Estimates, from a fitted model

For each compound: ML-estimated forbidden gap [electronvolts]; ML-estimated bulk modulus [GPa]; ML-estimated Debye characteristic temperature [K]; ML-estimated heat of formation [eV/atom]
ordered GeTe0.75S0.25, 0.66 36.6 211 -0.23
RbYbBr3, 2.65 20.2 148 -2.2
MnCo2S3, 1.16 71 322 -0.64
Zn(HSe)2 (space group P-3m1), 3.34 17.6 189 -0.37
CsSrPS4, 3.92 21.2 198 -1.4
Y0.8B0.2F3, 10.08 85 396 -4.2
CoAl2AsS2, 1.17 78 394 -0.8
SnGeTe, 0.43 37.3 189 -0.12
SiRu4C4 (space group P63mc), 1.01 261 511 0.06
Cu3Sb0.91Sn0.09S4, 0.89 71 300 -0.31
Cs2TeCl0.3Br3.7I2, 1.81 13.8 116 -1.1
S0.94Se0.06O2, 3.52 10.7 211 -1.1
Zn3NbS3.4Se0.6, 1.67 54 292 -1.0
CsBaInS3, 3.40 24.4 175 -1.6
KErTe6P2, 1.22 19.8 141 -0.62
Ti0.06Zr0.94N1.33 (space group Fm-3m), 1.70 219 603 -1.8
MoO7P2Sr, 2.78 59 391 -2.7
BaCu3Ti4S12, 0.32 79 332 -1.3
CuNb3(BiO3)4, 1.78 98 329 -2.0
Si0.06Ge0.94, 0.78 76 371 -0.03
Ba2As0.85Sb1.15S5 (space group P21), 1.93 29.6 215 -1.3
Bi2Te1.1Se1.9, 0.24 42.0 174 -0.24
RbNaSe, 2.70 21.5 203 -1.3
Ba2As1.52Sb0.48S5, 1.98 29.8 216 -1.2
Hg0.9Mg0.1Te (space group F-43m), 0.22 42.1 137 -0.24
Ba3FeSe4F, 1.17 42.3 206 -2.1
NaCaSbO3, 3.48 47.7 325 -2.2
thallium(I) triiodide (space group Pnma), 1.55 10.9 92.7 -0.35
Li0.05Na0.95AgO, 1.98 43.7 241 -0.9
K2CeP2 (space group P-3m1), 1.14 32.2 242 -1.0
Tl2HgGeS4, 2.11 28.2 146 -0.38
VBrS, 1.45 23.8 217 -1.2